amorphous La68Si20Hf12 oxide was studied in ML-r2SCAN+rVV10 (remark: a learned potential made the glass), where its volumetric mass density equals 6.1 g/cm^3.